| formula | symmetry | system | theory | remark | result |
|---|---|---|---|---|---|
| MnH₂C₃O₂ | P1 | - | ML-r2SCAN | without LO-TO splitting | maximum zone-center phonon frequency (no LO-TO splitting) 3194 1/cm |
| Ca₃Ac₃Bi₄Sb₂ | P6₃/mmc | neutral vacant Ac site, in the actinium-rich limit | ML-r2SCAN | - | energy of formation 4.86 eV |
| β-(InₓGa₁₋ₓ)₂O₃ (x = 0.125)/β-(AlₓGa₁₋ₓ)₂O₃ (x = 0.75) heterojunction on a (010) β-Ga₂O₃ substrate | - | - | an ML model of a dielectric-dependent hybrid + SOC | this method failed a lab check | ΔEv (first layer relative to the second layer) 0.09 eV |
| Ga₂AsP (110)/TiAl₃ interface | - | - | ML-r²SCAN with HSE06 band edges | this method failed a lab check | n-type Schottky barrier 0.89 eV |
| amorphous Ga29Si16Se55 | - | - | ML-r²SCAN+D3 | a learned potential made the glass | formation energy per atom -0.46 eV/atom |
| Pb (100)/ML Bi₂Te₃ | - | - | ML-r²SCAN+rVV10 with HSE06 band edges | this method failed a lab check | n-type Schottky barrier -0.73 eV |
| SrYSbTe | R3m | antisite Sb on the Te sublattice | ML-DD-RSH-CAM | further charges may be stable | (0/-1) thermodynamic transition level above the valence band edge 0.00 eV |
| Mg₅Ag₂Sb₄(102) slab | I4̄ | - | ML-r²SCAN+rVV10 | - | VBM depth below vacuum 4.54 eV |
| Pb₃Ru/HfO₂ | - | - | ML-r2SCAN | a learned potential made the glass | rigid work of separation 0.21 J m⁻² |
| Ba₃C₃Te | P6̄m2 | - | ML-HSE06 | - | estimated energy band gap 1.68 eV |
| Ta4MnFe | P4/nmm | (100) surface | ML-r2SCAN | - | work function φ 4.02 eV |
| Ti₂MnSi₃ | P4/mmm | - | ML-r²SCAN, quasi-harmonic to first order | - | mean linear thermal expansion coefficient at 300 K from r2SCAN 9.7 10⁻⁶/K |
| CaNbMoPt₂ | I4̄m2 | - | ML-r2SCAN | - | E_form -0.55 eV/atom |
| ThCa₂Ni₉ | R3̄m | - | ML-r2SCAN | - | shear modulus μ 56 GPa |
| Bi₄CoTl₇O₁₈ | P2 | - | ML-r²SCAN+U | - | me* 0.46 m_0 |
| LaRhPd2Ga4 | R-3m | - | ML-r2SCAN | - | free-carrier plasma frequency 4.50 eV |
| Ti₂MoN₄ | Pnma | - | ML-r2SCAN | - | shear modulus μ 155 GPa |
| non-crystalline Zr₂₁.₁Al₁₂.₄Zn₂.₉O₆₃.₆ | - | - | ML-r²SCAN with HSE06's shift | a learned potential made the glass; this method failed a lab check | estimated Tauc optical gap 5.28 eV |
| KTaO₃/NaSbO₃ heterojunction on a (001) KTa₀.₂₅Nb₀.₇₅O₃ substrate | - | - | an ML model of a dielectric-dependent hybrid + SOC | this method failed a lab check | ΔEc (second layer relative to the first layer) -1.34 eV |
| Fr₂ReClF₇ | P1̄ | - | ML-r2SCAN | - | mh* 44 m_0 |
| Gd₂CdS₄ | Fd3̄m | - | ML-HSE06 | - | estimated energy band gap 1.99 eV |
| K4Mg4H3Cl9 | R3m | - | ML-r²SCAN+rVV10 | - | shear modulus μ 17.5 GPa |
| La₂Mg₃N₄ | C2/m | - | ML-r2SCAN | - | shear modulus μ 59 GPa |
| two-layer Nb₃SeCl₇ | - | - | ML-r²SCAN+rVV10 | this method failed a lab check | work of separation W_sep 0.240 J m⁻² |
| amorphous Pr0.7B0.3O1.5 on Si | - | - | ML-r²SCAN with hybrid band edges | a learned potential made the glass; this method failed a lab check; 4f levels left out | conduction band offset (insulator relative to the semiconductor) 2.14 eV |
| Rb₂HfSeS₂ | Cmcm | - | ML-HSE06 | - | estimated energy band gap 2.62 eV |
| amorphous Co83Ge13Te4 oxide | - | - | ML-r²SCAN+rVV10 | a learned potential made the glass | E-modulus 96 GPa |
| InₓGa₁₋ₓSb (x = 0.3125)/In₀.₃₇₅Al₀.₆₂₅As₀.₆₂₅Sb₀.₃₇₅ heterojunction on a (001) In₀.₆₂₅Al₀.₃₇₅As substrate | - | - | ML-HSE06 + SOC | this method failed a lab check | ΔEc (second layer relative to the first layer) 0.10 eV |
| Ba₆Al₂Rh₄O₁₅ | P2₁ | - | ML-r2SCAN | - | mh* 16.0 m_0 |
| K₂CaMnBr₆ | R3 | - | ML-HSE06 | - | estimated energy band gap 5.08 eV |
| Tl₂MgF₈ | P4/mcc | - | ML-r2SCAN | - | E_form -2.45 eV/atom |
| Mg2Ti2HgI4Cl3 | Pbam | - | ML-r²SCAN+U | without LO-TO splitting | maximum zone-center phonon frequency (no LO-TO splitting) 327 1/cm |